Estimated by a model fitted to DFT

Crystal	System	Theory	Pair binding energy at total charge 0 [eV]
diamond	first-neighbour pair formed by the Cu_i defect and one P atom in place of a host C atom	surrogate HSE06	2.01